1. tantalum gallium boride Ta5GaB2 (I4/mcm): ML-r²SCAN incompressibility 235 GPa
2. bismuth manganese hafnium sulfide Bi2MnHfS6 (Pbcn), (120)-oriented surface, from the bulk band edges: ML-r²SCAN ionisation energy 5.56 eV
3. TiSnO4 (I41md), Al on Sn's site: ML-r²SCAN with HSE06 band edges (remark: further charges may be stable) E(0/-1) - E_VBM 0.59 eV
4. sodium tantalate/strontium titanate heterojunction, coherently strained to (001)-oriented CaSnO3: an ML model of a dielectric-dependent hybrid+SOC (remark: this method failed a lab check) barrier height for holes going from the first layer to the second layer -0.49 eV
5. amorphous SiO2/HfO2 with an oxide layer of 75% Sm and 25% W: ML-r²SCAN (remark: a learned potential made the glass; this method failed a lab check; the HfO2 is largely crystalline) ΔVT -0.359 V
6. HgAs2 (Pna21), As vacancy: ML-DD-RSH-CAM (remark: further charges may be stable) E(0/-1) - E_VBM 0.52 eV
7. intermetallic MgAg2Cu(111) surface (Fm-3m): ML-r²SCAN vacuum work function 3.86 eV
8. lanthanum copper oxyselenide (101) [P4/nmm]/strontium peroxide (001) [I4/mmm] interface: ML-r²SCAN+rVV10 with HSE06 band edges barrier height for holes going from the film to the substrate 2.24 eV
9. YO_x-inserted amorphous SiO2/HfO2 at a cation dose of 10.9×10¹⁴ cm⁻²: ML-r²SCAN (remark: a learned potential made the glass; this method failed a lab check; the HfO2 is largely crystalline) ΔVT -0.389 V
10. chromium zirconium osmium oxide Cr3Zr3Os2O16 (P1): ML-r²SCAN+U incompressibility 204 GPa
11. La3CuGeS7 (P6_3), chromium substitutional on copper: ML-r²SCAN with HSE06 band edges (remark: further charges may be stable) E(+1/0) - E_VBM 1.89 eV
12. SrMgFe2S4O16 (I-4m2): ML-r²SCAN+U hole effective mass mp* 32 m_0
13. largely disordered LaRu/a-Al2O3 gate stack: ML-r²SCAN (remark: a learned potential made the glass) unrelaxed W_sep 3.23 J m⁻²
14. gold silicide AuSi2 (P6_222), (11-20)-oriented surface: ML-r²SCAN surface energy γ 0.61 J m⁻²
15. tungsten(110) on rutile-structured tin dioxide (110): ML-r²SCAN+rVV10 (remark: this method failed a lab check) interfacial work of separation 2.58 J m⁻²
16. amorphous Al2O3–MgO (44.9 mol% Al2O3, 55.1 mol% MgO): ML-r²SCAN+rVV10 (remark: a learned potential made the glass) E_form -3.13 eV atom⁻¹
17. amorphous Hf65Ti25Ni10 oxide: ML-r²SCAN+rVV10 (remark: a learned potential made the glass) Young's modulus 141 GPa
18. Mg3Ru12Si (P4/mmm): ML-r²SCAN Drude plasma energy ħΩ_p 4.28 eV
19. amorphous Ta22Sr15Se63 (at.%): ML-r²SCAN with HSE06's shift (remark: a learned potential made the glass; this method failed a lab check) estimated Tauc gap energy ET 2.17 eV
20. intermetallic Sc4Fe3Ag (Pmmm): ML-r²SCAN Drude plasma energy ħΩ_p 3.99 eV
21. strontium zinc molybdenum nitride SrZn2MoN4 (P4/nmm), (301)-oriented surface: ML-r²SCAN surface energy γ 0.98 J m⁻²
22. intermetallic Au8In2Bi (I4/mmm): ML-r²SCAN incompressibility 104 GPa
23. crystalline NbRu/a-HfO2 gate stack: ML-r²SCAN (remark: a learned potential made the glass) unrelaxed W_sep 3.18 J m⁻²
24. Ac4Ga2PN5(100) surface (C2/c): ML-r²SCAN+rVV10 ionisation energy 2.55 eV